# Estimates from a network trained on simulations for materials that may not exist

orthorhombic RuGd2O5 [Pnma], (121) face; ML-DFT-r2SCAN; surface energy: 1.17 J/m²
ScCu on Si(001), with segregated Sb; ML-r2SCAN with HSE06 band edges (remark: this method failed a lab check); electron barrier: 0.12 eV
orthorhombic CuRh2Sr3 [Pnma]; ML-DFT-r2SCAN; plasma frequency: 2.13 eV
amorphous Si31Ge10S49Te10; ML-DFT-r2SCAN (remark: a learned potential made the glass); static dielectric constant: 6.80
Li4Co5Ge3O16 [P2]; ML-r2SCAN+U; mean electron mass: 9.6 electron masses
ZrS2 [R-3m], interstitial Cu, in the growth that favours it most; ML-r2SCAN+rVV10 with HSE06 band edges (remark: further charges may be stable); formation energy with Fermi level in mid gap: -0.22 eV
interface of In0.5Al0.1875Ga0.3125As with InxGa1−xAs (x = 0.8125), pseudomorphic on InP(001); ML-HSE06 with spin–orbit coupling (remark: this method failed a lab check); electron barrier from the first layer into the second: -0.32 eV
tetragonal Al2CaSe4 [P4/nbm], Se interstitial (Se_i); ML-DFT-HSE06 (remark: further charges may be stable); transition level above valence band (+1/0): 1.00 eV
hexagonal SnV4C2Sb [P-6m2]; ML-DFT-r2SCAN; plasma frequency: 3.74 eV
hexagonal Mo2WN6 [P-62m], (20-21) face; ML-DFT-r2SCAN; ionization potential: 4.84 eV
Hf3Si2 on AlGaN2(10-10); ML-DFT-r2SCAN; interface energy: 0.55 J/m²
monoclinic C6H12O4·H2O [C2]; ML-r2SCAN+rVV10; mean electron mass: 3.4 electron masses
rhombohedral Sn3TiNb3Te8 [R-3m]; ML-DFT-HSE06; estimated band gap: 0.00 eV
monoclinic YTlGeS4 [P21/m], (021) face; ML-r2SCAN+rVV10; ionization potential: 5.78 eV
orthorhombic GaMnAs [Imm2]; ML-r2SCAN+rVV10; estimated band gap: 0.00 eV
orthorhombic AlAuSc [Pnma]; ML-DFT-r2SCAN; plasma frequency: 3.69 eV
monoclinic InKSiS4 [P21]; ML-DFT-HSE06; electronic permittivity: 4.05
NbN(10-10) [P-6m2] deposited on LaBr3(10-10) [P63/m]; ML-r2SCAN+rVV10 (remark: this method failed a lab check); work of separation: 0.18 J/m²
Pd(001)/HfO2(110) (polar orthorhombic hafnia type) interface; ML-r2SCAN+rVV10 with HSE06 band edges; electron barrier: 3.43 eV
N impurity in Ni at T = 500 K; ML-DFT-r2SCAN; free energy of segregation to grain boundaries: -0.89 eV
cubic IrSrBa2O6 [Fm-3m]; ML-DFT-r2SCAN (remark: without LO-TO splitting); top optical phonon: 778 cm⁻¹
Hg0.3125Mg0.6875Se/In0.5625Ga0.4375As0.125P0.25Sb0.625 on GaAs0.5625Sb0.4375(001); ML-HSE06 with spin–orbit coupling (remark: this method failed a lab check); electron barrier from the first layer into the second: 0.19 eV
tetragonal SiB2Te [I-42d]; ML-DFT-r2SCAN; electronic permittivity by r2SCAN: 11.1
Ru [P63/mmc], dilute Au solute; ML-DFT-r2SCAN; heat of solution from its element: 1.45 eV